| formula | space group | system | method | isochoric heat capacity Cv [MJ/(m³ K)] |
|---|---|---|---|---|
| NaSi2N3 | Cmc21 | at 300 K | ML-r²SCAN | 2.40 |
| BaCs$_{6}$S$_{4}$ | No. 186 | 300 K | ML-r2SCAN+rVV10 | 0.97 |
| CsErO$_{2}$ | No. 166 | 300 K | ML-r²SCAN | 2.03 |
| Ca2N2F | C2/c | at 300 K | ML-r²SCAN | 2.31 |